# Approximate values from a learned model for known or invented materials

With ML-DFT-HSE06, we obtain for amorphous S85Ti15 oxide (remark: a learned potential made the glass) an estimated gap with tail states of 4.18 eV.

Calculations on Ca on K's site in KBH4 in P42/nmc with ML-r2SCAN with HSE06 band edges (remark: further charges may be stable) yield a transition level above valence band (+1/0) of 6.36 eV.

Calculations on Be3Te2Se (130) in Imm2 with ML-r2SCAN+rVV10 yield an ionization energy of 5.74 eV.

With ML-r2SCAN+rVV10, we obtain for monolayer PdSe2/TiSe2 a unrelaxed work of separation of 0.28 J/m².